Note: every value here is a machine-learned estimate of the named method's result; none was calculated or measured. Some random noise has been added.

The relaxed work of separation (cost per unit area of detaching the film, with the impurity on the more favourable face) obtained with ML-predicted r2SCAN for an interface holding F at 0.19 monolayer coverage between Al3Sc(111) and rutile-type MgF2(110) (remark: not checked against measurements) is about 0.5 J/m2.
The predicted work of separation for MgO(110) (rock salt structure) coated with Pd(001), with C at a dose of 1.0e15 cm^-2 at the boundary (remark: this method failed a lab check: a work of adhesion's change between two substrates), using ML-predicted r2SCAN+rVV10, is 1.54 J/m2.
Based on ML-predicted r2SCAN, the relaxed interfacial work of separation for Au(001) bonded to rock salt-type VC(001) with 12.7 atoms/nm² of S in between (remark: not checked against measurements) is estimated at 0.3 J/m².
According to ML-predicted HSE06, the pair dissociation energy (energy needed to split the neutral pair into isolated neutral defects) for 4H-SiC containing the V_C defect and Ru occupying one Si site as nearest neighbours equals 3.18 eV.
Evaluating the defect-defect binding energy for a complex of Zn at an interstitial site and Co at an interstitial site at nearest-neighbour separation in HfSiO4 (I41/amd) (remark: all defects neutral) with ML-predicted HSE06 gives about 0.58 eV.
The ML-predicted HSE06 number for the neutral-pair binding energy of one Sc atom in place of a host Si atom in the first coordination shell of Ru on the Ge sublattice in SiGe is about 1.1 eV.
